Estimates from a network trained on simulations for possibly hypothetical materials (not first-principles results).

Y0.5La0.5LuO3/LaScO3 heterostructure on a (001) La0.5Bi0.5In0.5Lu0.5O3 substrate by an ML model of a dielectric-dependent hybrid+SOC (remark: this method failed a lab check) -> VBM of the first layer relative to the second layer 0.32 eV
SrHfO3/PbZrO3 heterostructure on a (001) BaSn0.25Ti0.75O3 substrate by an ML model of a dielectric-dependent hybrid+SOC (remark: this method failed a lab check) -> VBM of the first layer relative to the second layer -1.27 eV
LaLuO3/Sr0.5Ba0.5HfO3 heterostructure on a (001) SrHf0.75Ti0.25O3 substrate by an ML model of a dielectric-dependent hybrid+SOC (remark: this method failed a lab check) -> VBM of the first layer relative to the second layer 0.87 eV
NaTa0.25Nb0.75O3/BaHf0.75Sn0.25O3 on PbZrO3(001) by an ML model of a dielectric-dependent hybrid+SOC (remark: this method failed a lab check) -> VBM of the first layer relative to the second layer 0.71 eV
KTaO3/LaInO3 heterostructure on a (001) SrZr0.75Sn0.25O3 substrate by an ML model of a dielectric-dependent hybrid+SOC (remark: this method failed a lab check) -> VBM of the first layer relative to the second layer 0.01 eV
β-In0.25Al0.75GaO3/β-Al0.75In0.5Ga0.75O3 heterostructure on a (010) β-Al0.25In0.25Ga1.5O3 substrate by an ML model of a dielectric-dependent hybrid+SOC (remark: this method failed a lab check) -> VBM of the first layer relative to the second layer -0.01 eV
Ba0.5Ca0.5Zr0.75Ge0.25O3/PbTiO3 heterostructure on a (001) CaTiO3 substrate by an ML model of a dielectric-dependent hybrid+SOC (remark: this method failed a lab check) -> VBM of the first layer relative to the second layer -1.64 eV
Sr0.5Ba0.5HfO3/LaScO3 heterostructure on a (001) GdScO3 substrate by an ML model of a dielectric-dependent hybrid+SOC (remark: this method failed a lab check) -> VBM of the first layer relative to the second layer -0.50 eV
PbSnO3/Ba0.5Pb0.5HfO3 on SrTiO3(001) by an ML model of a dielectric-dependent hybrid+SOC (remark: this method failed a lab check) -> VBM of the first layer relative to the second layer -0.05 eV
BaTi0.25Zr0.75O3/NaSbO3 heterostructure on a (001) SrSnO3 substrate by an ML model of a dielectric-dependent hybrid+SOC (remark: this method failed a lab check) -> VBM of the first layer relative to the second layer 0.27 eV
β-Ga2O3/β-Ga1.75Al0.25O3 heterostructure on a (010) β-In0.5Ga1.5O3 substrate by an ML model of a dielectric-dependent hybrid+SOC (remark: this method failed a lab check) -> VBM of the first layer relative to the second layer -0.02 eV
LaY0.75Al0.25O3/LaScO3 heterostructure on a (001) SrTiO3 substrate by an ML model of a dielectric-dependent hybrid+SOC (remark: this method failed a lab check) -> VBM of the first layer relative to the second layer -0.03 eV
BiGaO3/PbZrO3 heterostructure on a (001) PbZrO3 substrate by an ML model of a dielectric-dependent hybrid+SOC (remark: this method failed a lab check) -> VBM of the first layer relative to the second layer 0.00 eV
Pb0.5Ca0.5GeO3/LaGaO3 heterostructure on a (001) SrHfO3 substrate by an ML model of a dielectric-dependent hybrid+SOC (remark: this method failed a lab check) -> VBM of the first layer relative to the second layer 0.82 eV
BaSnO3/KNb0.5Ta0.5O3 heterostructure on a (001) BaSnO3 substrate by an ML model of a dielectric-dependent hybrid+SOC (remark: this method failed a lab check) -> VBM of the first layer relative to the second layer -0.53 eV
YGaO3/LaAlO3 heterostructure on a (001) LaAlO3 substrate by an ML model of a dielectric-dependent hybrid+SOC (remark: this method failed a lab check) -> VBM of the first layer relative to the second layer -0.13 eV